Properties predicted by machine learning for real and hypothetical materials (not simulated directly)

ML-r²SCAN gives triclinic Hg₃PbO₃ (space group P1, No. 1) a hole effective mass of 1.14 m0.
ML-r2SCAN+rVV10 with HSE06 band edges gives LaMg₂(111) deposited on GaP(110) (remark: this method failed a lab check) a Schottky barrier height for electrons of 1.13 eV.
ML-r2SCAN with HSE06 band edges gives the ZrRu/GaAs(110) contact (remark: this method failed a lab check) a Schottky barrier height for electrons of 0.45 eV.
ML-HSE predicts that tetragonal PtAlCrO₆ (space group P4₂nm, No. 102) has an estimated band gap of 0.70 eV.
ML-HSE gives an O_{P} center in orthorhombic NaP (space group P2₁2₁2₁, No. 19) (remark: further charges may be stable) a (0/−) CTL above the VBM of 0.77 eV.
ML-HSE predicts that CuNb3O9 (space group P-6c2) has an estimated band gap of 1.84 eV.
ML-r²SCAN predicts that Sc3Ir (space group P4/mmm) has a bulk elastic modulus of 82 GPa.
ML-HSE gives orthorhombic Sc₂Fe₂Si (space group Immm, No. 71) an estimated band gap of 0.00 eV.
ML-r²SCAN predicts that orthorhombic Y₄Ir₃Ga (space group Pmm2, No. 25) has a ħω_p of 2.96 eV.
ML-r2SCAN with HSE06 band edges predicts that a Cl_{O} center in orthorhombic Ba₄PtTi₂O₁₀ (space group Cmce, No. 64) (remark: further charges may be stable) has a (0/−) CTL above the VBM of 2.85 eV.
ML-r²SCAN predicts that monoclinic La₂RuAl (space group P2₁/m, No. 11) has a formation energy of -0.38 eV per atom.
ML-r²SCAN gives hexagonal LaSF (20-21) (space group P6₃/mmc, No. 194) an ionization potential of 5.58 eV.
ML-r²SCAN gives CaZnPt2S6 (space group Cmmm) an estimated band gap of 0.47 eV.
ML-r²SCAN gives tetragonal BiTa₃Ga₆ (space group P4₂/mcm, No. 132) an estimated band gap of 0.00 eV.
ML-r²SCAN predicts that triclinic Ag₃TcI₂F₆ (space group P-1, No. 2) has a formation energy of -1.48 eV per atom.
ML-HSE predicts that rhombohedral RbBrCl₃ (space group R-3c, No. 167) has an estimated band gap of 2.72 eV.
ML-RPBE gives cubic Sr₃NiO₄ (310) (space group Pm-3m, No. 221) an O adsorption energy (RPBE) of 1.74 eV.
ML-r2SCAN+rVV10 predicts that trigonal Tl₄As₂O₇ (space group P-3m1, No. 164) has a hole effective mass of 1.29 m0.
an ML model of a learned potential gives amorphous As oxynitride with 32% N a mass per unit volume of 3.97 g/cm³.
ML-HSE gives triclinic Mg₂CoWO₆ (space group P1, No. 1) an estimated band gap of 3.33 eV.
ML-r²SCAN gives trigonal Cu₂RhO₂F (space group P-3m1, No. 164) an electron effective mass of 0.96 m0.
ML-r2SCAN+rVV10 predicts that the ZrSiSe–MoSe₂ monolayer interface has a work of adhesion W_adh for rigid separation of 0.29 J m-2.
ML-r²SCAN predicts that cubic La₄Pt₆O₁₉ (space group I23, No. 197) has a formation energy of -1.75 eV per atom.
an ML model of a dielectric-dependent hybrid + SOC predicts that β-Al0.25In0.25Ga1.5O3/β-Al1.25In0.5Ga0.25O3 on β-Ga2O3(010) (remark: this method failed a lab check) has a valence band offset E_v(first layer) − E_v(second layer) of 0.16 eV.